Estimates for ideal, clean interfaces

- hexagonal TaSi2 (10-10) on top of cubic V (100): ML-estimated r2SCAN+rVV10 work of separation 4.59 J/m²
- tetragonal ZrAl3 (001) on top of cubic LaS (100): ML-estimated r2SCAN+rVV10 work of separation 1.93 J/m²
- C2/m BaBiO3(111) on F-43m InAs(110): ML-estimated r2SCAN+rVV10 work of separation 1.44 J/m²
- cubic YPt3 (110) on top of rhombohedral CuGaO2 (01-12): ML-estimated r2SCAN+rVV10 (remark: this method failed a lab check: work of separation) work of separation 1.73 J/m²
- hexagonal HfB2 (10-11) on top of rhombohedral Al4C3 (0001): ML-estimated r2SCAN+rVV10 (remark: this method failed a lab check: work of separation) work of separation 1.79 J/m²
- cubic Po (100) on top of tetragonal In (101): ML-estimated r2SCAN+rVV10 work of separation 0.74 J/m²
- cubic HfO2 (110) on top of orthorhombic Si2N2O (100): ML-estimated r2SCAN+rVV10 work of separation 2.61 J/m²
- tetragonal NbRu (101) on top of tetragonal TlInSe2 (100): ML-estimated r2SCAN+rVV10 (remark: this method failed a lab check: work of separation) work of separation 1.89 J/m²
- Pmmn Ag3Sn(001) on R-3m Sb(0001): ML-estimated r2SCAN+rVV10 work of separation 0.65 J/m²
- orthorhombic Y3Ge5 (001) on top of cubic RuAl (100): ML-estimated r2SCAN+rVV10 work of separation 5.53 J/m²
- hexagonal Zr5Al3C (10-10) on top of hexagonal Zr3Al3C5 (0001): ML-estimated r2SCAN+rVV10 work of separation 2.55 J/m²
- cubic V3Sn (100) on top of cubic Mo3Ga (100): ML-estimated r2SCAN+rVV10 work of separation 5.31 J/m²
- hexagonal Ta3AlC2 (0001) on top of cubic PrCd (100): ML-estimated r2SCAN+rVV10 work of separation 2.97 J/m²
- tetragonal BaNb7O9 (001) on top of hexagonal Li3P (0001): ML-estimated r2SCAN+rVV10 (remark: this method failed a lab check: work of separation) work of separation 1.22 J/m²
- hexagonal Mg (10-10) on top of hexagonal Ti3AlC2 (0001): ML-estimated r2SCAN+rVV10 work of separation 2.82 J/m²
- tetragonal CuAu (110) on top of tetragonal Rb2HgO2 (001): ML-estimated r2SCAN+rVV10 (remark: this method failed a lab check: work of separation) work of separation 0.36 J/m²
- orthorhombic CaTi2O4 (001) on top of hexagonal MgTe (10-10): ML-estimated r2SCAN+rVV10 (remark: this method failed a lab check: work of separation) work of separation 0.95 J/m²
- cubic TiRe (110) on top of rhombohedral KErS2 (0001): ML-estimated r2SCAN+rVV10 (remark: this method failed a lab check: work of separation) work of separation 0.41 J/m²
- cubic SmRh (110) on top of rhombohedral CdCl2 (0001): ML-estimated r2SCAN+rVV10 (remark: this method failed a lab check: work of separation) work of separation 0.91 J/m²
- tetragonal PtS (110) on top of rhombohedral KLaO2 (0001): ML-estimated r2SCAN+rVV10 work of separation 0.62 J/m²
- Aem2 Ta3S2(010) on I4/mmm TiH2(112): ML-estimated r2SCAN+rVV10 work of separation 1.35 J/m²
- Cd (0001) on B-terminated VB2 (0001) (aluminium diboride type): ML-estimated r2SCAN+rVV10 (remark: this method has passed no lab check, and failed one on pairs that react) work of separation 1.59 J/m²
- cubic SrHg (100) on top of cubic Pb (111): ML-estimated r2SCAN+rVV10 work of separation 1.28 J/m²
- hexagonal AlN (0001)B on top of cubic SrSe (100): ML-estimated r2SCAN+rVV10 work of separation 1.13 J/m²
- tetragonal Nb3B2 (100) on top of rhombohedral Bi2Te3 (0001): ML-estimated r2SCAN+rVV10 (remark: this method failed a lab check: work of separation) work of separation 1.92 J/m²
- TiSi2 (021) [Cmcm] on top of monoclinic NbAs2 (001): ML-estimated r2SCAN+rVV10 work of separation 2.61 J/m²
- Pnma Sb2S3(101) on Fm-3m CaF2(110): ML-estimated r2SCAN+rVV10 work of separation 0.29 J/m²
- cubic YB12 (110) on top of cubic Al (111): ML-estimated r2SCAN+rVV10 work of separation 2.57 J/m²
- cubic Pt (100) on top of cubic VRh3 (100): ML-estimated r2SCAN+rVV10 work of separation 5.75 J/m²
- Fd-3m YPt2(110) on Fd-3m LuIr2(110): ML-estimated r2SCAN+rVV10 work of separation 4.63 J/m²
- hexagonal ThIr5 (0001) on top of cubic Al (111): ML-estimated r2SCAN+rVV10 work of separation 5.24 J/m²
- cubic MgPd (100) on top of cubic Ni (100): ML-estimated r2SCAN+rVV10 work of separation 3.19 J/m²